Estimated by a model fitted to DFT

1. tetragonal Sn(101)/orthorhombic Zn2SnO4(010) [spinel (110)] interface: estimated r²SCAN+rVV10 (remark: this method failed a lab check: work of separation) work of separation 1.72 J m⁻²
2. CsCl-type TbMg(100)/orthorhombic CdP2(100) interface: estimated r²SCAN+rVV10 (remark: this method failed a lab check: work of separation) work of separation 2.26 J m⁻²
3. B1 KF(100)/monoclinic ZrSe3(001) interface: estimated r²SCAN+rVV10 work of separation 0.23 J m⁻²
4. tetragonal TaP(001)/rhombohedral Ni3S2(01-12) interface: estimated r²SCAN+rVV10 work of separation 4.4 J m⁻²
5. cubic NbO(100)/hexagonal GdInO3(10-10) interface: estimated r²SCAN+rVV10 (remark: this method failed a lab check: work of separation) work of separation 2.47 J m⁻²
6. Fm-3m Al(111) on P42/mbc SeO2(100): estimated r²SCAN+rVV10 (remark: this method failed a lab check: work of separation) work of separation 2.03 J m⁻²
7. orthorhombic perovskite KNbO3(010)/tetragonal AlInAs2(100) [zincblende (110)] interface: estimated r²SCAN+rVV10 work of separation 1.39 J m⁻²
8. Ca(001)/rutile-structured GeO2(110) interface: estimated r²SCAN+rVV10 (remark: this method failed a lab check: a work of adhesion's change between two substrates) work of separation 2.59 J m⁻²